La(111) on ZrO2(111) (baddeleyite structure) was studied in ML-r2SCAN+rVV10 (remark: this method failed a lab check), where its work of separation equals 1.62 J/m².

Au (111) deposited on Ta2C (0001) was studied in ML-r2SCAN+rVV10 (remark: this method failed a lab check), where its work of separation equals 4.21 J/m².

Within ML-r2SCAN+rVV10, AgMg (110) deposited on AlF3 (11−20) (remark: this method failed a lab check) is found to have a work of separation of 0.48 J/m².

Within ML-r2SCAN+rVV10, Ti (0001) deposited on YF3 (010) (remark: this method failed a lab check) is found to have a work of separation of 0.98 J/m².

Al(001) on Ta2C(01−12) (anti-CdI2 structure) was studied in ML-r2SCAN+rVV10 (remark: this method failed a lab check), where its work of separation equals 3.42 J/m².

Ir (001) deposited on Al-terminated Ti3AlC2 (0001) was studied in ML-r2SCAN+rVV10 (remark: this method failed a lab check), where its work of separation equals 5.40 J/m².

Mg(0001) on KCl(110) (rock salt structure) was studied in ML-r2SCAN+rVV10 (remark: this method failed a lab check), where its work of separation equals 0.25 J/m².

Tl (0001) deposited on CaTiO3 (001) was studied in ML-r2SCAN+rVV10 (remark: this method failed a lab check), where its work of separation equals 0.52 J/m².